ML estimates for real and hypothetical materials (not simulated directly).

ML-r²SCAN with HSE06 band edges gives Sb on AlGaN2(000-1) (remark: this method failed a lab check) a Schottky barrier height for electrons of 1.95 eV.